Estimates for ideal, clean interfaces

crystal; functional; remark; work of separation [J/m²]
Cu3Au(111) on BaSO4(100); surrogate r2SCAN+rVV10; this method failed a lab check: a work of adhesion's change between two substrates; 0.51
Ru(0001)/NaBiO3(0001) interface; surrogate r2SCAN+rVV10; this method failed a lab check: work of separation; 3.66
Ru(10-10)/AlGaN2(100) [wurtzite (11-20)] interface; surrogate r2SCAN+rVV10; this method failed a lab check: work of separation; 2.63
Ga(010) on Ta-terminated Ta2AlC(0001); surrogate r2SCAN+rVV10; this method has passed no lab check, and failed one on pairs that react; 3.82
Sn(100)/Pt(100) interface; surrogate r2SCAN+rVV10; -; 3.68
Im-3m K(110) on I4/mmm Hf3Te2(001); surrogate r2SCAN+rVV10; -; 0.56
Hf(10-11)/BaPd(010) interface; surrogate r2SCAN+rVV10; -; 1.91
TbMg(110)/LaPt2(110) interface; surrogate r2SCAN+rVV10; -; 2.78